formula	space group	theory	elastic constant (C33) [GPa]
SNbGaC	P63mc	ML-DFT-r2SCAN	201
orthorhombic Zn4GaAl	#47	ML-DFT-r2SCAN	115
monoclinic In2HfGeTe6	#5	ML-r²SCAN+rVV10 and r²SCAN	43
tetragonal BaZrAs	#129	ML-DFT-r2SCAN	44
BaZr(BO3)2	R-3	ML-DFT-r2SCAN	85
tetragonal Sc3B2	#127	ML-DFT-r2SCAN	164
hexagonal Tb6MnBi2	#189	ML-r²SCAN+rVV10	78
triclinic C18H12N6NiS4	#2	ML-r²SCAN+rVV10	28